Approximate values from a learned model for known or invented materials

* amorphous Hf₀.₆₆Al₀.₂₈Si₀.₀₆O₁.₁₃N₀.₄₉: ML-r2SCAN+rVV10 (remark: a learned potential made the glass) gravimetric density 7.99 g cm⁻³
* Al0.3125Ga0.6875N/In0.25Al0.6875Ga0.0625N on GaN(0001): ML-HSE06 with spin–orbit coupling (remark: this method failed a lab check) valence band offset ΔEv (positive if lower in In₀.₂₅Al₀.₆₈₇₅Ga₀.₀₆₂₅N) -0.06 eV
* indium silicide InSi₆ in R3: ML-r²SCAN ΔEf 0.12 eV atom⁻¹
* Ru₃Pd₄Al₇ intermetallic in C2/m: ML-r²SCAN intraband plasma frequency 3.94 eV
* SrS(100) contacted by Ti₃AlC(100): ML-r2SCAN+rVV10 with HSE06 band edges (remark: this method failed a lab check) n-type Schottky barrier 0.43 eV
* P42/mnm NiF2(101) on P63/mmc LiNbO2(0001): ML-r2SCAN+rVV10 with HSE06 band edges valence band offset ΔEv (positive if lower in LiNbO₂) -4.28 eV
* zirconium aluminum fluoride Zr₂AlF₂ in P4̄m2: ML-r²SCAN predicted bandgap energy 0.00 eV
* AlN(0001) covered by PdSi: ML-r²SCAN interfacial energy σ 1.74 J/m2
* Au2CrS3 in C2/m: ML-r²SCAN bulk elastic modulus 64 GPa
* Ta₈Sn₂B₃C₃ in P6₃/mmc: ML-r²SCAN predicted bandgap energy 0.00 eV
* AlN(101̄0)/Nb₂O₅(100) heterostructure: ML-r2SCAN+rVV10 with HSE06 band edges valence band offset ΔEv (positive if lower in Nb₂O₅) 1.28 eV
* NdSbTe3 in P3m1: ML-r2SCAN+rVV10 bulk elastic modulus 29.1 GPa
* ilmenite-type MgTiO₃(101̄4)/Ta(110) interface: ML-r2SCAN+rVV10 (remark: this method failed a lab check) W_sep 2.04 J/m2
* calcium lanthanum iodide CaLaI₅ in Cmcm, (5 1 0) facet, from the bulk band edges: ML-HSE06 ionization energy 6.67 eV
* trilithium vanadate in I4̄3m, Li vacancy, under the most favorable growth conditions for the defect: ML-r2SCAN with HSE06 band edges (remark: further charges may be stable) formation energy ΔEf with the Fermi level at the center of the bandgap 0.86 eV
* In₂AsP(001) covered by TiB: ML-r²SCAN interfacial energy σ 0.80 J/m2
* amorphous Sn57Ga22Y21 oxide: ML-r2SCAN+rVV10 (remark: a learned potential made the glass) formation energy -2.20 eV atom⁻¹
* C₇H₁₂O₄ in C2: ML-r2SCAN+rVV10 predicted bandgap energy 5.32 eV
* RbInSnBi6O13 in I4mm: ML-HSE06 optical permittivity ε_opt 4.86
* Pm-3n Nb3Te(100) on R-3m Ba2NF(10-14): ML-r2SCAN+rVV10 with HSE06 band edges (remark: this method failed a lab check) n-type Schottky barrier 0.16 eV
* amorphous As₃₂Sb₁₄Se₅₄ (at.%): ML-r2SCAN+D3 (remark: a learned potential made the glass) formation energy -0.06 eV atom⁻¹
* La₂ReGa intermetallic in Fm3̄m, (1 0 0) facet: ML-r²SCAN specific surface energy 0.83 J/m2
* silver bismuth fluoride Ag₄BiF₁₀ in I4/m: ML-r²SCAN shear modulus 19.6 GPa
* Bi₂MoO₆(110)/SrZnF₄(001) heterostructure: ML-r2SCAN+rVV10 with HSE06 band edges valence band offset ΔEv (positive if lower in SrZnF₄) 2.69 eV